Estimated by a model fitted to DFT

hexagonal cadmium sulfide (10-10)/rhombohedral RbLuS2 (0001) / ML-predicted r2SCAN+rVV10 / work of interfacial separation 0.34 J m⁻²
platinum (001)/vanadium carbide (110) (rock salt type) interface / ML-predicted r2SCAN+rVV10 (remark: this method has passed no lab check, and failed one on pairs that react) / work of separation (WoS) 4.73 J m⁻²